# Machine-learning estimates for possibly hypothetical materials (not calculations)

ZnVCa2 (P4/mmm) was studied in ML-r2SCAN, where its solar absorptance at zero transmittance equals 41.0 %.

BaHf7In13Fe7Co8 (F-43m) was studied in ML-r2SCAN, where its solar absorptance at zero transmittance equals 44.5 %.

Within ML-r2SCAN, La6CuAuC2 (C2/m) is found to have a solar absorptance at zero transmittance of 46.2 %.

Au8Si2P (C2/m) was studied in ML-r2SCAN, where its solar absorptance at zero transmittance equals 32.4 %.

Within ML-r2SCAN, CaPt2InGe (P4/nmm) is found to have a solar absorptance at zero transmittance of 34.0 %.

NbCo4Zn5 (P4/mmm) was studied in ML-r2SCAN, where its solar absorptance at zero transmittance equals 40.1 %.

Within ML-r2SCAN, Au9Cu2Zn (P4/mmm) is found to have a solar absorptance at zero transmittance of 21.4 %.

Within ML-r2SCAN, CaMnAg4Bi2S8 (P3m1) is found to have a solar absorptance at zero transmittance of 69.0 %.

LaYGe (I4/mmm) was studied in ML-r2SCAN, where its solar absorptance at zero transmittance equals 52.1 %.

Within ML-r2SCAN, Pd2Pt8Si (C2/m) is found to have a solar absorptance at zero transmittance of 26.3 %.

Zr3MoC4 (Pm-3m) was studied in ML-r2SCAN, where its solar absorptance at zero transmittance equals 48.4 %.

Ba3Y2As5Ru5 (P4/mmm) was studied in ML-r2SCAN, where its solar absorptance at zero transmittance equals 54.2 %.

ordered Zr0.5Hf0.5Ta3 (P4/mmm) was studied in ML-r2SCAN, where its solar absorptance at zero transmittance equals 31.9 %.

Sc5AgGa4 (P4/mmm) was studied in ML-r2SCAN, where its solar absorptance at zero transmittance equals 42.6 %.

Ti6C4Sb (Cmcm) was studied in ML-r2SCAN, where its solar absorptance at zero transmittance equals 48.3 %.

Within ML-r2SCAN, Pd3Ga2 (I4/mmm) is found to have a solar absorptance at zero transmittance of 30.6 %.

La8Ni4IrAu3 (F222) was studied in ML-r2SCAN, where its solar absorptance at zero transmittance equals 41.4 %.

Within ML-r2SCAN, Y2AuMg3Si4 (P-4m2) is found to have a solar absorptance at zero transmittance of 44.6 %.

Ti2Mn3Ru (P63/mmc) was studied in ML-r2SCAN, where its solar absorptance at zero transmittance equals 38.7 %.

Cd8Zn3AuTe12 (P1) was studied in ML-r2SCAN+rVV10, where its solar absorptance at zero transmittance equals 75.4 %.

Within ML-r2SCAN, Co3Zr4P8 (P-3m1) is found to have a solar absorptance at zero transmittance of 46.9 %.

TiTa4Nb3 (Pmmm) was studied in ML-r2SCAN, where its solar absorptance at zero transmittance equals 31.8 %.

ordered CsK0.5Rb1.5ZnF6 (Fm-3m) was studied in ML-r2SCAN, where its solar absorptance at zero transmittance equals 85.0 %.

Within ML-r2SCAN, Tb2ReAs6 (Pbam) is found to have a solar absorptance at zero transmittance of 52.7 %.

Within ML-r2SCAN, CoRh2Pt5 (Cm) is found to have a solar absorptance at zero transmittance of 23.8 %.

Zr3Zn2Si4 (C2/m) was studied in ML-r2SCAN, where its solar absorptance at zero transmittance equals 43.8 %.

Ca4LaY14Se19 (I4/m) was studied in ML-r2SCAN+rVV10, where its solar absorptance at zero transmittance equals 39.5 %.

Ti5OAs2 (Pbam) was studied in ML-r2SCAN, where its solar absorptance at zero transmittance equals 42.8 %.

Hf6IrZn5 (Cmmm) was studied in ML-r2SCAN, where its solar absorptance at zero transmittance equals 43.7 %.

Within ML-r2SCAN, Y2Mg2Sc4Zn5Au (Cm) is found to have a solar absorptance at zero transmittance of 41.8 %.

Within ML-r2SCAN, YPd3Ga2 (P6/mmm) is found to have a solar absorptance at zero transmittance of 37.0 %.

LaAg8Al4 (I4/mmm) was studied in ML-r2SCAN, where its solar absorptance at zero transmittance equals 32.9 %.